Rough figures, taken from calculations and perturbed at random.

For a C15 NdPt2(110)/fluorite CaF2(110) stack (remark: this method failed a lab check: a barrier's change between two metals on one substrate; 4f levels left out), we find the approximate r2SCAN+rVV10 with HSE06 band edges Schottky barrier Φ_p to be about 6.34 eV.
Applied to HfAl3 on InGaP2(001) (remark: this method failed its lab check), approximate r2SCAN with HSE06 band edges gives the Schottky barrier Φ_p as 0.40 eV.
For the Schottky barrier Φ_p of a cubic Nb3Sn(111)/cubic CeO2(111) stack (remark: this method failed a lab check: a barrier's change between two metals on one substrate), approximate r2SCAN+rVV10 with HSE06 band edges yields about 2.92 eV.
With the approximate r2SCAN+rVV10 with HSE06 band edges functional, the Schottky barrier Φ_p for a cubic TiW(110) [bcc (110)]/cubic ScAuSn(110) stack (remark: this method failed a lab check: a barrier's change between two metals on one substrate) works out to -0.04 eV.
The approximate r2SCAN+rVV10 with HSE06 band edges Schottky barrier Φ_p for a tetragonal Hf3Ge(110)/hexagonal WS2(0001) stack (remark: this method failed a lab check: a barrier's change between two metals on one substrate) is about 0.57 eV.
The entry for crystalline Nb3HfC4 in contact with HfO2, interfacial oxygen 4.5 nm⁻² (remark: a learned potential made the glass; doubtful) records the approximate r2SCAN with HSE06 band edges Schottky barrier Φ_p as about 4.12 eV.
